# Values estimated by a neural network for real and hypothetical materials

crystal, space group, functional, density-of-states mass of conduction electrons [m₀]
MnCu2Ti3P6O24, "P1, no. 1", ML-r²SCAN+U, 11.1
SrAgGaF6, P-31c, ML-r2SCAN, 0.56
Nb2PdF12, "P-1, no. 2", ML-r²SCAN+U+rVV10, 21.1
NaKPbF6, P312, ML-r2SCAN, 1.09
TlBaTeBr, P1, ML-r²SCAN+rVV10, 1.02
Y2BaSi2O8, "Cc, no. 9", ML-r²SCAN+rVV10, 1.22
PuBr2Cl6, "C2/c, no. 15", ML-r²SCAN+rVV10, 13.2
LuSrO2Br, "I4/mcm, no. 140", ML-r2SCAN, 0.37
Sr2PCl, "R-3m, no. 166", ML-r²SCAN+rVV10, 1.12
Cl8H12Br4S, "P-1, no. 2", ML-r²SCAN+rVV10, 4.1
RhNpWO6, P42nm, ML-r2SCAN, 4.7
In3Pu4KF24, "P31m, no. 157", ML-r2SCAN, 18.1